Estimates for ideal, clean interfaces

{"formula": "ScPO4(100) (zircon structure)/CuPd(110) interface", "xc": "ML-r²SCAN+rVV10", "remark": "this method failed a lab check: a work of adhesion's change between two substrates", "W_sep [J/m2]": 0.77}
{"formula": "Im-3m Fe(110) on F-43m ErNiSb(110)", "xc": "ML-r²SCAN+rVV10", "remark": "this method failed a lab check: work of separation", "W_sep [J/m2]": 2.93}
{"formula": "rhombohedral RbTmO2(0001) grown on rhombohedral InF3(01-12)", "xc": "ML-r²SCAN+rVV10", "W_sep [J/m2]": 0.53}
{"formula": "cubic Ar(100) grown on orthorhombic BiInO3(110)", "xc": "ML-r²SCAN+rVV10", "W_sep [J/m2]": 0.21}